# A fitted model's guesses (not first-principles results)

TiRhPdGe (space group I-4m2) | ML-r2SCAN | square root of the mean-square Fermi velocity 3.32 ×10⁵ m/s
LaGa6Ge3Sb (space group P-6m2) | ML-r2SCAN | square root of the mean-square Fermi velocity 6.67 ×10⁵ m/s